Values estimated by a neural network (not simulated directly)

Crystal; Functional; Remark; Work of separation [J/m²]
PrScO3 (100) [Pnma] on ZrTe (11-20) [P-6m2], lattice match 4; ML-r²SCAN+rVV10; this method failed a lab check; 1.65
CrN (100) [Fm-3m] on AlAs (100) [F-43m], lattice match 2; ML-r²SCAN+rVV10; this method failed a lab check; 1.40
CaMg2Sb2 (0001) [P-3m1] on ZnGa2S4 (100) [I-4]; ML-r²SCAN+rVV10; this method failed a lab check; 0.39
BaZnO2 (10-10) [P3_121] on BaHI (001) [P4/nmm]; ML-r²SCAN+rVV10; this method failed a lab check; 0.58